Formula & Space group & Theory & Young's modulus E [GPa] \\
\hline
triclinic WIn24Ga7N32 & P1 & ML-r²SCAN & 160 \\